ML estimates for real and hypothetical materials (not simulated directly)

Calculations on monoclinic CoCu4Zn2Ge8 (space group No. 12) with ML-DFT-r2SCAN yield a K_0 of 97 GPa.
Calculations on monoclinic Ti5In2 (space group No. 12) with ML-DFT-r2SCAN yield a K_0 of 103 GPa.